Please note that all values here are machine-learned estimates of the indicated method's results, not actual calculations or measurements. Some random noise has been added.

Our ML-r2SCAN estimate of the dopant segregation energy (positive if the dopant prefers the semiconductor interior to every interface site) for a single Ta interstitial sitting between the TiAl film and the Si(001) surface (remark: an idealized interface) is about -3.20 eV.
The ML-r2SCAN number for the segregation energy (best interface site versus semiconductor bulk, negative values favour pile-up) of interstitial W located at the Si(110)/WGe2 (MoSi2 type) boundary (remark: an idealized interface) is -1.8 eV.
Q: What is the ML-r2SCAN bulk-to-interface transfer energy (dopant energy at the best interface site minus that in the semiconductor) for the LaGe (relaxed from COD 7222537)/Si(001) interface with Be occupying one Si site (remark: an idealized interface)? A: -1.4 eV.
With the ML-r2SCAN functional, the segregation energy (energy change on moving the dopant from inside the semiconductor to its most stable interface site) for Zn on a host lattice site at the interface of V5Si3 (relaxed from COD 1539602) on SiGe(001) (remark: an idealized interface) works out to -0.7 eV.
Density functional theory with ML-r2SCAN puts the interface segregation energy for Li at an interstitial site at the interface of amorphous Zr0.8Sc0.2O1.9 on Ge(001) (remark: an idealized interface; a learned potential made the glass) at -2.42 eV.
The ML-r2SCAN functional places the dopant segregation energy (positive if the dopant prefers the semiconductor interior to every interface site) for one Na atom in an interstitial position sitting between the Y film and the Ge(111) surface (remark: an idealized interface) at -2.0 eV.
Entry for one Sn atom in place of a host Si atom where LaCu2 (relaxed from COD 1524225) meets Si(111) (remark: an idealized interface): ML-r2SCAN segregation energy (energy change on moving the dopant from inside the semiconductor to its most stable interface site) = -0.4 eV.
In this work, the segregation energy (best interface site versus semiconductor bulk, negative values favour pile-up) for substitutional As at the plane of contact between amorphous Zr0.8Sc0.2O1.9 and Ge(001) (remark: an idealized interface; a learned potential made the glass) at the ML-r2SCAN level is -0.5 eV.
The ML-r2SCAN value of the dopant segregation energy (positive if the dopant prefers the semiconductor interior to every interface site) for interstitial O at the interface that Si(111) forms with Al (remark: an idealized interface) is about -1.1 eV.
In the case of Mg occupying one Ge site at the junction of Fe and Ge(110) (remark: an idealized interface), the dopant segregation energy (best interface site relative to the semiconductor interior, negative if the interface is preferred) from ML-r2SCAN is -1.6 eV.
